Task: estimate the ML-r2SCAN+rVV10 result for a neutral vacant Se site (VSe) in AgBe2InSe4 (Cm) (Se-rich regime).
Answer: E$_{f}$ 1.57 eV